ML estimates for real and hypothetical materials.

4H-SiC (000-1) with a RhAs overlayer; ML-r2SCAN with HSE06 band edges (remark: this method failed a lab check); Schottky barrier to the conduction band: 1.16 eV
Na2S (110) (Fm-3m)/SrF2 (111) (Fm-3m) heterointerface, lattice match 2; ML-r2SCAN+rVV10 with HSE06 band edges; valence band discontinuity ΔE_v (positive if higher in the film): 4.09 eV
V-Cu-Au compound VCu4Au5 (space group P4/mmm), gold vacancy migration, path: the easiest; ML-r2SCAN on a learned potential's paths; migration energy: 0.66 eV
SrTiO3/CaSnO3 heterojunction (substrate: SrSnO3(001)); an ML model of a dielectric-dependent hybrid+SOC (remark: this method failed a lab check); valence band discontinuity ΔE_v (positive if higher in the first layer): 1.09 eV
CsKCl2 (space group R-3m); ML-r2SCAN+rVV10; valence-band hole effective mass: 3.9 m₀
LaNi5B2 (lanthanum nickel boride) (space group Immm); ML-DFT-r2SCAN; bulk modulus: 173 GPa
Ba2CuGe2O7 (space group P2221); ML-DFT-r2SCAN (remark: without LO-TO splitting); highest Γ-point phonon frequency: 819 cm^-1
amorphous Zn68Ge13Al13In6 oxide; ML-r2SCAN+rVV10 (remark: a learned potential made the glass); ρ: 5.13 g/cc
In0.1875Al0.8125As0.3125P0.5Sb0.1875/Ga0.125Al0.875As heterojunction (substrate: GaAs(001)); ML-HSE06+SOC (remark: this method failed a lab check); valence band discontinuity ΔE_v (positive if higher in the first layer): 0.24 eV
Eu6Ga8Si10B4Rh5(100) surface (space group P2/m); ML-DFT-r2SCAN; work function φ: 3.99 eV
Ga0.0625In0.9375As/HgS heterojunction (substrate: ZnTe(001)); ML-HSE06+SOC (remark: this method failed a lab check); valence band discontinuity ΔE_v (positive if higher in the first layer): 0.44 eV
amorphous Ti51Ta21Nb18Ba10 oxide; ML-r2SCAN with HSE06's shift (remark: a learned potential made the glass; this method failed a lab check); estimated Tauc optical gap: 4.18 eV
Ca-Mg-W compound Ca2MgW2 (space group Cmmm); ML-DFT-r2SCAN; ω_p: 3.87 eV
Hf2N2S(10-10) surface (space group P-3m1), from the bulk band edges; ML-DFT-HSE06; IP: 6.12 eV
Rb6SBr4 (space group P4/mnc); ML-r2SCAN+rVV10 (remark: without LO-TO splitting); highest Γ-point phonon frequency: 177 cm^-1
Zn4TeS3 (space group R3m), V_Zn, under the most favorable growth conditions for the defect; ML-r2SCAN+rVV10 with HSE06 band edges (remark: further charges may be stable); defect formation enthalpy with the Fermi energy at midgap: 0.39 eV
Ag2HgGeS4 (space group Pmn21), neutral V_S, S-rich; ML-r2SCAN+rVV10; E_f: 1.51 eV
LiC (011) (Immm) grown on Ba4Sb2O (001) (I4/mmm); ML-r2SCAN+rVV10 (remark: this method failed a lab check); work of separation: 0.48 J m⁻²
Ca2Bi2O5 (space group R-3m); ML-DFT-r2SCAN (remark: without LO-TO splitting); highest Γ-point phonon frequency: 597 cm^-1
C12H12F4As2Pt (space group P-1); ML-r2SCAN+rVV10; average electron effective mass: 3.1 m₀
W(N) alloy at 650 K; ML-DFT-r2SCAN; segregation free energy at grain boundaries (ΔF_seg): -2.83 eV
AuAlF8 (space group C2/m); ML-DFT-HSE06; high-frequency relative permittivity: 2.44
CsDy2Cu3S5 (cesium dysprosium copper sulfide) (space group Cmcm); ML-DFT-r2SCAN; average electron effective mass: 0.70 m₀
Ba3Sn2 (space group R-3); ML-DFT-r2SCAN; ΔH_f: -0.74 eV/atom
Mg2TaF6 (magnesium tantalum fluoride) (space group P-31m); ML-DFT-HSE06; high-frequency relative permittivity: 2.24
amorphous B51Nb36Co13 oxide; ML-r2SCAN with HSE06's shift (remark: a learned potential made the glass; this method failed a lab check); estimated Tauc optical gap: 4.36 eV
HfSiS contact to 1L-Bi2Se3; ML-r2SCAN+rVV10 with HSE06 band edges (remark: this method failed a lab check); Schottky barrier to the conduction band: -0.56 eV
Mg-Rh-In compound Mg6RhIn2 (space group P-62m), (21-30) face; ML-DFT-r2SCAN; specific surface energy: 0.85 J m⁻²
zinc hexafluorosilicate(110) surface (space group P-1); ML-DFT-r2SCAN; specific surface energy: 0.45 J m⁻²
amorphous As52Sc33Al15 oxide; ML-DFT-r2SCAN (remark: a learned potential made the glass); estimated band gap including tail states: 3.70 eV
SrCoZnGe2 (strontium cobalt zinc germanide) (space group I-4m2), (110) face; ML-DFT-r2SCAN; work function φ: 3.53 eV
SiGe (100) with a ScNiGa2 overlayer; ML-DFT-r2SCAN; interfacial energy: 0.67 J m⁻²